Formula	Symmetry	System	Method	Coherences' conductivity κ$_C$ as a percentage of total lattice thermal conductivity
MgCd2(AsO4)2	P-3	at 300 K	ML-r²SCAN	19
O$_6$Si$_2$Zr	C2/c, #15	300 K	ML-r²SCAN	4
Ca$_2$MgP$_{12}$Sc$_6$Sr$_6$	C2/m, #12	300 K	ML-r²SCAN	8
FeHfSbO6	P42nm	at 300 K	ML-r²SCAN+U	3
Ga$_8$O$_2$S$_7$Sb$_3$	P31c, #159	300 K	ML-r²SCAN	3
Ca$_2$GaN$_3$Sn	Cm, #8	300 K	ML-r²SCAN	2
Rh$_5$Sn$_5$Ta$_4$	I$\bar{4}$, #82	300 K	ML-r²SCAN	2
Hf$_4$O$_{36}$Sr$_8$Ti$_7$W$_2$	P2$_1$/c, #14	300 K	ML-r²SCAN	33
CrGaMgO$_4$	Pnma, #62	300 K	ML-r²SCAN+U	3
HfHSeBr	R3m	at 300 K	ML-r²SCAN+rVV10	0
Cu$_2$Ge$_3$Li$_6$MnS$_8$	Cc, #9	300 K	ML-r²SCAN	12
LaO$_7$Pt$_2$Y	P2$_1$, #4	300 K	ML-r²SCAN	4
pyrochlore O$_7$Pt$_2$Y$_2$	-	300 K	ML-r²SCAN	2
MgBiO(AsO4)	P-1	at 300 K	ML-r²SCAN	6
Ca$_2$O$_2$S$_2$Ti	P2$_1$/m, #11	300 K	ML-r²SCAN	8
As$_2$Ca$_4$Cs$_2$Si	I4/mmm, #139	300 K	ML-r²SCAN	5